Learned estimates of DFT results.

We ran ML-DFT-r2SCAN on the (11-21) facet of hexagonal LaB2 (lanthanum boride) in P6/mmm and found that its surface energy σ is 1.09 J m-2.
We ran ML-DFT-r2SCAN on the (001) surface of YPdGe2 in Immm and found that its surface energy σ is 1.17 J m-2.
We ran ML-r2SCAN+rVV10 on the (001) surface of Ca4SnTe5 in I4/mmm and found that its surface energy σ is 0.39 J m-2.
When orthorhombic perovskite TmRhO3 (001) is calculated with ML-r2SCAN+rVV10, the surface energy σ is 2.24 J m-2.